# Machine-learning estimates for possibly hypothetical materials (not simulated directly)

Q: What does ML-DD-RSH-CAM give for the H(i) defect in S5Sc4Se in No. 12 (remark: further charges may be stable)?
A: The ε(+1/0) − Ev is 1.25 eV.

Task: estimate the ML-r2SCAN+rVV10 with HSE06 band edges result for 1L-α-In2Se3 (octahedral In down) contacted by NiSi2(111) (remark: this method failed a lab check).
Answer: electron Schottky barrier -0.44 eV

Task: estimate the ML-r2SCAN with HSE06 band edges result for the interface between Rh2P and Si(110) (remark: this method failed a lab check).
Answer: electron Schottky barrier 0.52 eV

Task: estimate the ML-DFT-r2SCAN result for Ho3N7Nb in No. 63.
Answer: bulk modulus B 177 GPa